{"compound": "lutetium bismuth niobium oxide Lu16Bi15NbO48", "space_group": "P1, No. 1", "method": "ML-r2SCAN+U", "bulk modulus B0 [GPa]": 80}
{"compound": "yttrium scandium antimonide YSc2Sb3", "space_group": "P-3m1, No. 164", "method": "ML-r2SCAN", "bulk modulus B0 [GPa]": 68}
{"compound": "PtAs2", "space_group": "C2/c", "method": "ML-r2SCAN", "bulk modulus B0 [GPa]": 127}
{"compound": "Cs2GeS3", "space_group": "Cc, No. 9", "method": "ML-r2SCAN+rVV10", "bulk modulus B0 [GPa]": 17.2}
{"compound": "yttrium nickel oxide Y2NiO4", "space_group": "P2_1/c, No. 14", "method": "ML-r2SCAN+rVV10", "bulk modulus B0 [GPa]": 152}
{"compound": "LaAl(PO4)2", "space_group": "P-3, No. 147", "method": "ML-r2SCAN", "bulk modulus B0 [GPa]": 85}
{"compound": "AlRh8", "space_group": "I4/mmm", "method": "ML-r2SCAN", "bulk modulus B0 [GPa]": 260}
{"compound": "BaYbTh10V3P16", "space_group": "P2_1/c, No. 14", "method": "ML-r2SCAN", "bulk modulus B0 [GPa]": 96}
{"compound": "radium zinc arsenide Ra2Zn2As5", "space_group": "C2/m, No. 12", "method": "ML-r2SCAN+rVV10", "bulk modulus B0 [GPa]": 48.2}
{"compound": "Sc3Zr4CuGa5BiS5", "space_group": "Cmcm, No. 63", "method": "ML-r2SCAN", "bulk modulus B0 [GPa]": 102}
{"compound": "BiTa4S8", "space_group": "C2", "method": "ML-r2SCAN", "bulk modulus B0 [GPa]": 63}
{"compound": "YGeBO5", "space_group": "C2/c, No. 15", "method": "ML-r2SCAN", "bulk modulus B0 [GPa]": 180}